Machine-learning estimates, not calculations

{"compound": "P6_3/mmc Zr2InN(10-10) grown on P2/c InNbO4(010)", "method": "ML-r2SCAN+rVV10", "remark": "this method failed a lab check: work of separation", "work of separation per unit area [J m-2]": 1.87}
{"compound": "R-3 MnTiO3(0001) grown on Fm-3m NdN(100)", "method": "ML-r2SCAN+rVV10", "work of separation per unit area [J m-2]": 1.75}
{"compound": "Pnnm RuAs2(101) grown on F-43m NbFeSb(110)", "method": "ML-r2SCAN+rVV10", "work of separation per unit area [J m-2]": 2.76}
{"compound": "Imm2 Cu2SnTe3(101) grown on P-3m1 HfSe2(0001)", "method": "ML-r2SCAN+rVV10", "remark": "this method failed a lab check: work of separation", "work of separation per unit area [J m-2]": 0.31}